crystal & space group & functional & product of bulk resistivity and mean free path (ρ$_{0λ}$) along the optimal axis [×10⁻¹⁶ Ω m²] \\
\hline
TaNiH$_{4}$ & Pbam, No. 55 & ML-r²SCAN & 14 \\
Ba$_{3}$InNb$_{2}$O$_{9}$ & P$\bar{3}$m1, No. 164 & ML-r²SCAN & 34 \\
YPdSn$_{3}$ & I4mm, No. 107 & ML-r²SCAN & 19 \\
Mn6Ge2AuN3 & Pm & ML-r²SCAN & 21 \\
Y$_{2}$CoIrAu$_{4}$ & Amm2, No. 38 & ML-r²SCAN & 20 \\
Sr$_{6}$NiPt & P$\bar{3}$1c, No. 163 & ML-r²SCAN & 45 \\
PuMoPd$_{4}$ & Cmmm, No. 65 & ML-r²SCAN & 11 \\
Ca$_{6}$Au$_{2}$Ga & Fmmm, No. 69 & ML-r²SCAN & 18 \\
Ga$_{3}$CoAl & Fmmm, No. 69 & ML-r²SCAN & 13 \\
Sr$_{4}$ZrMn$_{3}$P$_{8}$Ir$_{3}$Pt & I$\bar{4}$m2, No. 119 & ML-r²SCAN & 26 \\
Sr$_{5}$Pd$_{4}$In & P4/mmm, No. 123 & ML-r²SCAN & 19 \\
BaCaCuNiSn2 & Cm & ML-r²SCAN & 15 \\
V$_{2}$CrHf$_{3}$ & P4/mmm, No. 123 & ML-r²SCAN & 14 \\
RaCu2O & P-6m2 & ML-r²SCAN & 28 \\
Nb$_{2}$Al$_{2}$V$_{4}$W$_{3}$ & Amm2, No. 38 & ML-r²SCAN & 15 \\
ScNiIr$_{3}$ & P2$_{1}$/m, No. 11 & ML-r²SCAN & 11 \\